Values estimated by a neural network for possibly hypothetical materials (not first-principles results).

compound	space group	method	refractive index
TlTi₃Br₃Cl₄	P3̄1c, No. 163	ML-hybrid DFT (HSE06)	1.97
BaNa16Al4GeTe15	P-1	ML-HSE06, of the electrons alone, at long wavelengths	2.27
BaSr₂(CO₃)₂F₂	P3, No. 143	ML-DFT (r2SCAN)	1.608
CuSn2O5	Cmcm	ML-hybrid DFT (HSE06)	1.97
RbBeNi₂F₇	Cm, No. 8	ML-r2SCAN+U and HSE06	1.461
CsRbNi₃Te₂S₂	Fmmm, No. 69	ML-r2SCAN and r2SCAN+rVV10	2.69
ordered BiPSe₂.₄S₁.₆	I4̄, No. 82	ML-r2SCAN and r2SCAN+rVV10	2.82
Li₂Cr₂O₇ (lithium dichromate)	P1, No. 1	ML-hybrid DFT (HSE06)	1.77
VCrO₄	Cmcm, No. 63	ML-hybrid DFT (HSE06)	2.16
Ba₃Sr₃Ca₃LuF₂₁	P2₁, No. 4	ML-hybrid DFT (HSE06)	1.482
Ba₂InTaO₆ (barium indium tantalate)	Fm3̄m, No. 225	ML-r2SCANh, of the electrons alone, at long wavelengths	2.04
LiBaLa₂(CO₃)₄F	P6₃/mmc, No. 194	ML-r2SCAN+U and HSE06	1.70
Sc₂SnO₅	Cmc2₁, No. 36	ML-r2SCAN, of the electrons alone, at long wavelengths	1.95
SrMg2Sb2	P-3m1	ML-hybrid DFT (HSE06)	2.92
CdAgAuGeSe₄	C2, No. 5	ML-hybrid DFT (HSE06)	2.78
RaYScO4	Pca21	ML-HSE06, of the electrons alone, at long wavelengths	1.98
Ba₂CaUO₆	P2₁/c, No. 14	ML-hybrid DFT (HSE06)	1.94
TcGa2Sn	P-421m	ML-DFT (r2SCAN)	4.58
CaSrHf2O6	C2/c	ML-r2SCAN and HSE06	1.81
ordered Ba₀.₅Ca₁.₅CuO₃	Cm, No. 8	ML-r2SCAN and HSE06	2.06
NiSi(BO3)2	R-3	ML-hybrid DFT (HSE06)	1.81
Ti3NbN9O23	P21	ML-r2SCAN+U and PBEsol+U	1.90
V₂O(PO₄)₂	Pnma, No. 62	ML-r2SCAN and HSE06	1.87
LuLiSe₂	P4̄2₁m, No. 113	ML-r2SCAN and r2SCAN+rVV10	2.48